ML estimates for real and hypothetical materials (not first-principles results).

With ML-r2SCAN+rVV10, we obtain for titanium disulfide/monolayer bismuth oxychloride an unrelaxed work of separation W$_{sep}$ of 0.22 J/m².
With ML-r2SCAN+rVV10, we obtain for titanium carbide (100)/monolayer MoSi$_2$N$_4$ an unrelaxed work of separation W$_{sep}$ of 0.39 J/m².
Calculations on silver(100)/monolayer α-In$_2$Se$_3$ (octahedral indium down) with ML-r2SCAN+rVV10 yield an unrelaxed work of separation W$_{sep}$ of 0.91 J/m².
With ML-r2SCAN+rVV10, we obtain for bismuth(01$\bar{1}$2)/monolayer MoSi$_2$N$_4$ an unrelaxed work of separation W$_{sep}$ of 0.29 J/m².
With ML-r2SCAN+rVV10, we obtain for titanium disulfide/monolayer zirconium trisulfide an unrelaxed work of separation W$_{sep}$ of 0.27 J/m².
Calculations on aluminum(111)/monolayer tin diselenide with ML-r2SCAN+rVV10 yield an unrelaxed work of separation W$_{sep}$ of 4.88 J/m².
With ML-r2SCAN+rVV10, we obtain for vanadium ditelluride/monolayer MoSSe (S side down) an unrelaxed work of separation W$_{sep}$ of 0.30 J/m².
With ML-r2SCAN+rVV10, we obtain for monolayer α-In2Se3 (tetrahedral In down) on ZrTe2 an unrelaxed work of separation W$_{sep}$ of 0.26 J/m².
Calculations on yttrium(10$\bar{1}$0)/monolayer MoSSe (S side down) with ML-r2SCAN+rVV10 yield an unrelaxed work of separation W$_{sep}$ of 3.02 J/m².
With ML-r2SCAN+rVV10, we obtain for monolayer WSSe (Se side down) on Pd(100) an unrelaxed work of separation W$_{sep}$ of 1.32 J/m².
With ML-r2SCAN+rVV10, we obtain for tantalum carbide (100)/monolayer lead iodide an unrelaxed work of separation W$_{sep}$ of 0.36 J/m².
Calculations on monolayer SnO on NbC(100) with ML-r2SCAN+rVV10 yield an unrelaxed work of separation W$_{sep}$ of 0.66 J/m².